Predictions of a model fitted to DFT (not calculations):

| Crystal | Space group | Method | Debye temperature from the mean phonon frequency [K] |
|---|---|---|---|
| Li2IrAl2 | R-3m | ML-r²SCAN | 537 |
| PtZn | Pm-3m | ML-r²SCAN | 259 |
| cubic W2PoO8 | Fd-3m | ML-r²SCAN | 686 |
| tetragonal Rb2KCrF6 | I4/m | ML-r²SCAN+U | 429 |